{"formula": "La2CoPdN", "sg": "P4/mmm", "xc": "ML-DFT-PBEsol", "B_0 [GPa]": 115}
{"formula": "hexagonal Ag3Pt9B5", "sg": "No. 189", "xc": "ML-DFT (r2SCAN)", "B_0 [GPa]": 206}
{"formula": "tetragonal CuNiSrAs2", "sg": "No. 119", "xc": "ML-DFT (r2SCAN)", "B_0 [GPa]": 74}
{"formula": "In18Fe5SO7", "sg": "Pnma", "xc": "ML-DFT (r2SCAN)", "B_0 [GPa]": 65}
{"formula": "hexagonal Cu4Ni2Mn3", "sg": "No. 189", "xc": "ML-DFT (r2SCAN)", "B_0 [GPa]": 144}
{"formula": "tetragonal ordered K2Hf2.25Zr0.75Ni2N3", "sg": "No. 139", "xc": "ML-DFT (r2SCAN)", "B_0 [GPa]": 64}
{"formula": "MoCr2Ge", "sg": "P42/mmc", "xc": "ML-DFT (r2SCAN)", "B_0 [GPa]": 143}
{"formula": "ZnInNiF6", "sg": "C2", "xc": "ML-r²SCAN+U", "B_0 [GPa]": 83}
{"formula": "Y8SiAs3Te4", "sg": "R-3m", "xc": "ML-r²SCAN+rVV10", "B_0 [GPa]": 74}
{"formula": "orthorhombic WCa2SrN4", "sg": "No. 31", "xc": "ML-DFT (r2SCAN)", "B_0 [GPa]": 84}
{"formula": "tetragonal PtTa2", "sg": "No. 139", "xc": "ML-DFT (r2SCAN)", "B_0 [GPa]": 242}
{"formula": "monoclinic KZnBH4Cl2", "sg": "No. 11", "xc": "ML-DFT (r2SCAN)", "B_0 [GPa]": 11.8}